Estimates for ideal, clean interfaces

At the ML-r2SCAN+rVV10 level, AuZn(100) with a Ti2AlN(0001) overlayer shows a work of separation (WoS) of 3.79 J/m2.
At the ML-r2SCAN+rVV10 level, Zr3O(10-11) with a MnIr(110) overlayer shows a work of separation (WoS) of 3.87 J/m2.
At the ML-r2SCAN+rVV10 level, ZnSiAs2(110) with a ThP(100) overlayer (remark: this method failed a lab check: work of separation) shows a work of separation (WoS) of 1.25 J/m2.
At the ML-r2SCAN+rVV10 level, P63/mmc Ti2AlC(0001) on P63/mmc CrSb(0001) shows a work of separation (WoS) of 3.07 J/m2.
At the ML-r2SCAN+rVV10 level, Rb2Te(111) with a PtSi(100) overlayer (remark: this method failed a lab check: work of separation) shows a work of separation (WoS) of 0.59 J/m2.
At the ML-r2SCAN+rVV10 level, Pnma PdSi(111) on R-3m RbDyO2(10-11) (remark: this method failed a lab check: work of separation) shows a work of separation (WoS) of 1.57 J/m2.
At the ML-r2SCAN+rVV10 level, ZnGeP2(110) with a Cu2ZnGeS4(110) overlayer shows a work of separation (WoS) of 0.88 J/m2.
At the ML-r2SCAN+rVV10 level, FeNi3(111) with a Cu(110) overlayer shows a work of separation (WoS) of 3.35 J/m2.
At the ML-r2SCAN+rVV10 level, Fm-3m Co2FeAl(110) on R-3m CaGa2As2(11-20) (remark: this method failed a lab check: work of separation) shows a work of separation (WoS) of 2.16 J/m2.
At the ML-r2SCAN+rVV10 level, CrSBr(001) with a rhombohedral Al2O3(01-12) overlayer shows a work of separation (WoS) of 0.37 J/m2.
At the ML-r2SCAN+rVV10 level, RbHoS2(11-20) with an YGe3(010) overlayer (remark: this method failed a lab check: work of separation) shows a work of separation (WoS) of 1.15 J/m2.
At the ML-r2SCAN+rVV10 level, the Sc-ended aluminium diboride-type ScB2(11−21)–Mo(110) interface (remark: this method has passed no lab check, and failed one on pairs that react) shows an interfacial cleavage energy of 2.81 J/m2.
At the ML-r2SCAN+rVV10 level, MgGeP2(100) with a CoS2(100) overlayer (remark: this method failed a lab check: work of separation) shows a work of separation (WoS) of 0.87 J/m2.
At the ML-r2SCAN+rVV10 level, CsCl(110) with an YB2(10-11) overlayer (remark: this method failed a lab check: work of separation) shows a work of separation (WoS) of 0.52 J/m2.
At the ML-r2SCAN+rVV10 level, NbIr(100) with a Rh(100) overlayer shows a work of separation (WoS) of 5.18 J/m2.
According to ML-r2SCAN+rVV10, Fd-3m HfW2(110) on R-3m Ti5Al2C3(0001) has a work of separation (WoS) of 4.53 J/m2.
At the ML-r2SCAN+rVV10 level, Ca2Si(100) with a Cu3Al(001) overlayer (remark: this method failed a lab check: work of separation) shows a work of separation (WoS) of 1.51 J/m2.
At the ML-r2SCAN+rVV10 level, K2Se3(110) with a PtSe2(0001) overlayer (remark: this method failed a lab check: work of separation) shows a work of separation (WoS) of 0.33 J/m2.
According to ML-r2SCAN+rVV10, MgAg(100) with a NiGe(101) overlayer has a work of separation (WoS) of 2.33 J/m2.
At the ML-r2SCAN+rVV10 level, DyH2(110) with a ScGe(111) overlayer shows a work of separation (WoS) of 1.44 J/m2.
At the ML-r2SCAN+rVV10 level, the molybdite-type MoO3(100)–Pb(001) interface (remark: this method failed a lab check: a work of adhesion's change between two substrates) shows an interfacial cleavage energy of 0.61 J/m2.
According to ML-r2SCAN+rVV10, AlInN2(100) [wurtzite (11-20)] with a SrRuO3(010) overlayer (remark: this method failed a lab check: work of separation) has a work of separation (WoS) of 3.43 J/m2.
At the ML-r2SCAN+rVV10 level, MnTe(10-12) with a ZrSe3(001) overlayer shows a work of separation (WoS) of 0.33 J/m2.
At the ML-r2SCAN+rVV10 level, BiInO3(010) with a Ti3AlN(110) overlayer (remark: this method failed a lab check: work of separation) shows a work of separation (WoS) of 4.28 J/m2.
According to ML-r2SCAN+rVV10, Be(0001) with a Sc5Ge3(0001) overlayer has a work of separation (WoS) of 2.16 J/m2.
According to ML-r2SCAN+rVV10, ZrC(100) with a Hf3Al3C5(0001) overlayer has a work of separation (WoS) of 2.5 J/m2.
At the ML-r2SCAN+rVV10 level, monoclinic MoO2(10-1) with a NdB6(111) overlayer shows a work of separation (WoS) of 1.82 J/m2.
At the ML-r2SCAN+rVV10 level, Mo3Si(100) with an Yb(100) overlayer shows a work of separation (WoS) of 2.58 J/m2.
At the ML-r2SCAN+rVV10 level, P-31m Ta2N(11-2-1) on P4/mmm MnPt(101) shows a work of separation (WoS) of 3.71 J/m2.
At the ML-r2SCAN+rVV10 level, I4/mcm Zr2Ni(110) on I4/mmm Gd2BiO2(001) shows a work of separation (WoS) of 2.97 J/m2.
At the ML-r2SCAN+rVV10 level, P6/mmm NbAu2(11-20) on I-42d ZnSiAs2(110) (remark: this method failed a lab check: work of separation) shows a work of separation (WoS) of 1.99 J/m2.
At the ML-r2SCAN+rVV10 level, α-W(111) with an In(001) overlayer shows a work of separation (WoS) of 3.04 J/m2.